A fitted model's guesses for known or invented materials

crystal, symmetry, method, refractive index n (λ = 589 nm)
As1 I5, P6₃/mmc, ML-r2SCAN+rVV10 shifted to the HSE06 gap, 3.45
Mn2Fe4SiB3O14, Pna21, ML-r2SCAN+U shifted to the HSE06 gap, 1.96
Ag2 Co1 O4 Ti1, Pmn2₁, ML-r2SCAN+U shifted to the HSE06 gap, 2.34
Fr3Cs3Ge4Pd3Se16, P-1, ML-r2SCAN+rVV10 shifted to the HSE06 gap, 2.67
Li1 O8 P2 Sb1, C2/m, ML-r2SCAN shifted to the HSE06 gap, 1.70
Rb4CaYGa3Cl18, Ama2, ML-r2SCAN+rVV10 shifted to the HSE06 gap, 1.68
In2 Se2 Sr1 Te2, Cccm, ML-r2SCAN+rVV10 shifted to the HSE06 gap, 3.00
Cs2Sc4O7, P-31m, ML-r2SCAN shifted to the HSE06 gap, 1.96
I6 Pb5 S2, C2/m, ML-r2SCAN+rVV10 shifted to the HSE06 gap, 2.90
Cl2 H14 N2 Pt1 S2 Si14, P1̄, ML-r2SCAN+rVV10 shifted to the HSE06 gap, 2.49
Lu4 Mn1 O10 Si1 V2, P4̄m2, ML-r2SCAN+U shifted to the HSE06 gap, 2.19
Al4 Mg1 S7, Pmn2₁, ML-r2SCAN shifted to the HSE06 gap, 2.12